Estimates, from a fitted model

# ML-estimated volume per atom [Å³]; ML-estimated Debye temperature [kelvins]; ML-estimated T_m [kelvin]; ML-estimated compression modulus [GPa]; ML-estimated isotropic shear modulus [gigapascals]
TlSmO2 is 17.87 240 1627 79 33.4
KLiGe4O9 [Pca21] is 13.00 438 1339 73 38.6
Al2Cu2Bi2S3Br8 [P63/m] is 27.9 156 683 19.8 9.8
HoAu3Si7 is 17.60 339 1288 122 56
La3TiN5 is 15.35 400 2025 124 69
AgPS3Pb is 22.5 184 972 35.7 15.3
Rb2TeMo2O9 is 16.69 240 976 33.0 16.0
H22C16PbBr4O2F2 is 11.97 195 426 10.1 4.05